Machine-learning estimates, not calculations

ML-predicted HSE06 gives a nearest-neighbor pair of lithium replacing an aluminum atom and calcium in place of one aluminum atom in α-Al2O3 in R-3c (remark: shallow levels aren't counted) a +1/0 thermodynamic level (from VBM) of 0.72 eV.
estimated HSE06 gives a nearest-neighbor pair of Y replacing a Hf atom and a Sc atom occupying a Hf site in HfZrO4 in Pc (an ordered alloy) (remark: shallow levels aren't counted) a transition level above valence band (+1/0) of 0.56 eV.
estimated HSE06 gives the Be_Sn-Ga_Sn complex in rutile SnO2 (remark: shallow levels aren't counted) a 0/-1 thermodynamic level (from VBM) of 1.13 eV.
surrogate HSE06 predicts that C on Zr's site next to interstitial Li in monoclinic ZrO2 (remark: shallow levels aren't counted) has an energy of the +4/+3 transition above the valence band top of 0.21 eV.
estimated HSE06 predicts that the first-neighbour pair formed by Y on the Ca sublattice and the Co interstitial in fluorite CaF2 (remark: shallow levels aren't counted) has a ε(0/-2) referenced to the valence band edge of 9.24 eV.
ML-predicted HSE06 gives interstitial Ni paired with an O_i interstitial in ferroelectric orthorhombic HfO2 (remark: shallow levels aren't counted) a thermodynamic -1/-2 level above the valence band of 3.54 eV.
estimated HSE06 gives substitutional niobium on the aluminum sublattice beside an arsenic atom occupying a nitrogen site in 2H-AlN (remark: shallow levels aren't counted) a position of the +1/0 level above the VBM of 3.78 eV.
estimated HSE06 predicts that a nearest-neighbor pair of an iron atom at an interstitial site and a missing oxygen atom in wurtzite ZnO in P63mc (remark: shallow levels aren't counted) has a (+3/+2) level measured from the valence band maximum of 0.69 eV.
estimated HSE06 gives a complex of Hf on the Si site and a S atom occupying an O site in alpha-quartz SiO2 in P3221 (remark: shallow levels aren't counted) a location of ε(+4/+3) above the valence band edge of 0.21 eV.
ML-HSE06 predicts that a nearest-neighbor pair of N substituting for O and C in place of one O atom in cubic Sc2O3 (remark: shallow levels aren't counted) has a transition level for +3/+2 relative to the VBM of 3.21 eV.
ML-predicted HSE06 predicts that a single Al atom replacing Si immediately neighbouring Al substituting for Si in 3C-SiC (remark: shallow levels aren't counted) has a ε(0/-1) referenced to the valence band edge of 0.28 eV.
ML-predicted HSE06 gives a Zn_Ga substitution paired with a gallium atom at an interstitial site in zinc-blende GaAs (remark: shallow levels aren't counted) a ε(+2/0) above the valence band maximum of 0.85 eV.
ML-predicted HSE06 predicts that a single Cl interstitial directly beside Mg substituting for Ge in hexagonal GeO2 (remark: shallow levels aren't counted) has a -1/-3 charge-state transition energy above the VBM of 5.15 eV.
estimated HSE06 predicts that the F_O-Re_La complex in hexagonal La2O3 in P-3m1 (remark: shallow levels aren't counted) has a ε(+1/0) referenced to the valence band edge of 4.3 eV.
ML-predicted HSE06 predicts that the first-neighbour pair formed by a single Al atom replacing In and one S atom in place of a host O atom in bixbyite In2O3 (remark: shallow levels aren't counted) has a transition level above valence band (+4/+2) of 1.01 eV.
estimated HSE06 predicts that a Te atom occupying an O site beside substitutional Nb on the Ti sublattice in rutile TiO2 (remark: shallow levels aren't counted) has a transition level above valence band (+5/+3) of 0.99 eV.
ML-predicted HSE06 gives a single Si atom replacing O in the first coordination shell of substitutional Ba on the Al site in rhombohedral perovskite LaAlO3 (remark: shallow levels aren't counted) a transition level for -1/-2 relative to the VBM of 3.82 eV.
ML-predicted HSE06 gives substitutional S on the C site immediately neighbouring the Fe_i defect in diamond (C) (remark: shallow levels aren't counted) a transition level above valence band (+3/+2) of 0.33 eV.
ML-predicted HSE06 predicts that a single C interstitial and substitutional N on the O site on neighbouring sites in β-Ga2O3 (remark: shallow levels aren't counted) has a ε(+1/0) referenced to the valence band edge of 3.46 eV.
ML-estimated HSE06 gives the Ag_Ge-Cu_i pair in SiGe, ordered as zinc blende (the real alloy is random) (remark: shallow levels aren't counted) a thermodynamic charge transition level (+1/0) from the valence band of 0.15 eV.
surrogate HSE06 gives the Au_Si-Re_Si pair in silicon (remark: shallow levels aren't counted) an energy of the 0/-1 transition above the valence band top of 0.91 eV.
ML-estimated HSE06 predicts that Ca in place of one Ga atom paired with interstitial Cu in wurtzite GaN (remark: shallow levels aren't counted) has a ε(+1/0) above the valence band maximum of 1.18 eV.
estimated HSE06 predicts that an extra, interstitial C atom beside Li at a Si site in zircon, ZrSiO4 (remark: shallow levels aren't counted) has a transition level above valence band (+2/+1) of 1.68 eV.
ML-estimated hybrid DFT (HSE06) gives Al on Ga's site next to interstitial vanadium (V, which isn't a vacancy) in zinc-blende GaSb in F-43m (remark: shallow levels aren't counted) a (+1/0) charge transition level above the VBM of 0.63 eV.